cubic hafnium carbide (100)/tetragonal Hf3Si2(110) interface / ML-r2SCAN+rVV10 / contact potential -0.04 eV
tetragonal FeNi(101)/cubic NbIr3(111) interface / ML-r2SCAN+rVV10 / contact potential -0.36 eV